{"formula": "C2H6CuISe", "sg": "P2_1/c, monoclinic", "xc": "ML-r2SCAN+rVV10", "cohesive energy per atom [eV per atom]": 3.56}
{"formula": "Mn2Fe5In", "sg": "P4/mmm", "xc": "ML-DFT-r2SCAN", "cohesive energy per atom [eV per atom]": 3.93}
{"formula": "MoInSc13N15", "sg": "C2/m, monoclinic", "xc": "ML-DFT-r2SCAN", "cohesive energy per atom [eV per atom]": 6.34}
{"formula": "ScGa7Ag8Se16", "sg": "I-42d", "xc": "ML-DFT-r2SCAN", "cohesive energy per atom [eV per atom]": 3.33}
{"formula": "Zn2P2S7", "sg": "C2, monoclinic", "xc": "ML-r2SCAN+rVV10", "cohesive energy per atom [eV per atom]": 3.38}
{"formula": "BaGe18Bi2PtRh2", "sg": "P-6c2, hexagonal", "xc": "ML-DFT-r2SCAN", "cohesive energy per atom [eV per atom]": 3.94}
{"formula": "Ga4IrLa", "sg": "Cmcm, orthorhombic", "xc": "ML-DFT-r2SCAN", "cohesive energy per atom [eV per atom]": 4.41}
{"formula": "Te2H6C4NO", "sg": "P-1, triclinic", "xc": "ML-r2SCAN+rVV10", "cohesive energy per atom [eV per atom]": 4.28}